Output of a DFT surrogate for known or invented materials (not simulated directly)

formula; space group; method; result
NaCdAsO₄; #62; ML-hybrid DFT (HSE06); electronic contribution to the dielectric constant 2.92
LiTbCl₄; #88; ML-r2SCAN and HSE06; electronic contribution to the dielectric constant 3.17
CaBi4O9; P-3; ML-DFT (r2SCAN); electronic part of the relative permittivity at the r²SCAN level 5.67
Rb₂Mg₂O₃; #166; ML-DFT (r2SCAN); electronic part of the relative permittivity at the r²SCAN level 3.03
ZnIr2Se4; Fd-3m; ML-DFT (r2SCAN); electronic contribution to the dielectric constant 12.5
RaGa2SiS6; P1; ML-hybrid DFT (HSE06); electronic contribution to the dielectric constant 4.93
ErMnO3; P21/c; ML-r2SCAN+U and PBEsol+U; electronic contribution to the dielectric constant 6.96
Cs3Rb2Ra5As5; F-43m; ML-hybrid DFT (HSE06); electronic contribution to the dielectric constant 6.42